These calculated values have been blurred a little, so none is exact

When interstitial Cu in monoclinic HfO2 [P21/c] is calculated with approximate HSE06, the ε(+/-) − Ev is 4.73 eV.